{"formula": "interface between Al3Ca and amorphous ZrO2, with 7 interfacial O atoms per nm²", "xc": "ML-r2SCAN meta-GGA", "remark": "a learned potential made the glass", "unrelaxed work of separation [J m⁻²]": 3.1}
{"formula": "interface between PdSc and amorphous Al2O3", "xc": "ML-r2SCAN meta-GGA", "remark": "a learned potential made the glass", "unrelaxed work of separation [J m⁻²]": 2.9}
{"formula": "crystalline TaC on amorphous Al2O3 with 2 O/nm² between them", "xc": "ML-r2SCAN meta-GGA", "remark": "a learned potential made the glass", "unrelaxed work of separation [J m⁻²]": 3.2}
{"formula": "Ru3Mn on amorphous HfO2 with 7 O/nm² between them", "xc": "ML-r2SCAN meta-GGA", "remark": "a learned potential made the glass", "unrelaxed work of separation [J m⁻²]": 2.2}
{"formula": "interface between crystalline Zr3MoN4 and amorphous Al2O3, with 7 interfacial O atoms per nm²", "xc": "ML-r2SCAN meta-GGA", "remark": "a learned potential made the glass", "unrelaxed work of separation [J m⁻²]": 4.1}
{"formula": "SbTl on amorphous ZrO2", "xc": "ML-r2SCAN meta-GGA", "remark": "a learned potential made the glass", "unrelaxed work of separation [J m⁻²]": 0.3}
{"formula": "Co3Pt on amorphous HfO2", "xc": "ML-r2SCAN meta-GGA", "remark": "a learned potential made the glass", "unrelaxed work of separation [J m⁻²]": 1.9}
{"formula": "interface between largely disordered Ta3Ca and amorphous HfO2", "xc": "ML-r2SCAN meta-GGA", "remark": "a learned potential made the glass", "unrelaxed work of separation [J m⁻²]": 3.8}
{"formula": "interface between crystalline Al3Ta and amorphous ZrO2, with 2 interfacial O atoms per nm²", "xc": "ML-r2SCAN meta-GGA", "remark": "a learned potential made the glass", "unrelaxed work of separation [J m⁻²]": 2.7}
{"formula": "interface between AuGa and amorphous HfO2", "xc": "ML-r2SCAN meta-GGA", "remark": "a learned potential made the glass", "unrelaxed work of separation [J m⁻²]": 1.0}
{"formula": "interface between crystalline TiZrC2 and amorphous ZrO2", "xc": "ML-r2SCAN meta-GGA", "remark": "a learned potential made the glass", "unrelaxed work of separation [J m⁻²]": 2.0}
{"formula": "interface between crystalline Zr3Tl and amorphous HfSiO4", "xc": "ML-r2SCAN meta-GGA", "remark": "a learned potential made the glass", "unrelaxed work of separation [J m⁻²]": 2.5}
{"formula": "interface between crystalline IrCrN2 and amorphous Al2O3", "xc": "ML-r2SCAN meta-GGA", "remark": "a learned potential made the glass", "unrelaxed work of separation [J m⁻²]": 1.7}
{"formula": "interface between Pt3Si and amorphous Al2O3, with 2 interfacial O atoms per nm²", "xc": "ML-r2SCAN meta-GGA", "remark": "a learned potential made the glass", "unrelaxed work of separation [J m⁻²]": 2.0}
{"formula": "VTa on amorphous Al2O3", "xc": "ML-r2SCAN meta-GGA", "remark": "a learned potential made the glass", "unrelaxed work of separation [J m⁻²]": 3.2}
{"formula": "interface between crystalline HfAlN2 and amorphous Al2O3", "xc": "ML-r2SCAN meta-GGA", "remark": "a learned potential made the glass", "unrelaxed work of separation [J m⁻²]": 2.6}
{"formula": "interface between crystalline Hf3W and amorphous ZrO2, with 2 interfacial O atoms per nm²", "xc": "ML-r2SCAN meta-GGA", "remark": "a learned potential made the glass", "unrelaxed work of separation [J m⁻²]": 4.3}
{"formula": "interface between largely disordered MgSr and amorphous Al2O3, with 2 interfacial O atoms per nm²", "xc": "ML-r2SCAN meta-GGA", "remark": "a learned potential made the glass", "unrelaxed work of separation [J m⁻²]": 2.8}
{"formula": "interface between Ni3Zr and amorphous Al2O3", "xc": "ML-r2SCAN meta-GGA", "remark": "a learned potential made the glass", "unrelaxed work of separation [J m⁻²]": 2.2}
{"formula": "interface between Be3Ru and amorphous Al2O3", "xc": "ML-r2SCAN meta-GGA", "remark": "a learned potential made the glass", "unrelaxed work of separation [J m⁻²]": 3.0}
{"formula": "interface between crystalline MoZrN2 and amorphous HfSiO4, with 7 interfacial O atoms per nm²", "xc": "ML-r2SCAN meta-GGA", "remark": "a learned potential made the glass", "unrelaxed work of separation [J m⁻²]": 2.8}
{"formula": "interface between crystalline ScTaN2 and amorphous HfSiO4, with 2 interfacial O atoms per nm²", "xc": "ML-r2SCAN meta-GGA", "remark": "a learned potential made the glass", "unrelaxed work of separation [J m⁻²]": 2.7}
{"formula": "interface between crystalline ScNC2 and amorphous Al2O3, with 7 interfacial O atoms per nm²", "xc": "ML-r2SCAN meta-GGA", "remark": "a learned potential made the glass", "unrelaxed work of separation [J m⁻²]": 2.7}
{"formula": "interface between Be3Lu and amorphous HfO2", "xc": "ML-r2SCAN meta-GGA", "remark": "a learned potential made the glass", "unrelaxed work of separation [J m⁻²]": 3.5}